Surrogate-model predictions

| formula | theory | W<sub>sep</sub> [J/m2] |
|---|---|---|
| P2/c MgWO4(110) on Pnma Ca2Si(001) | ML-estimated r²SCAN+rVV10 | 1.63 |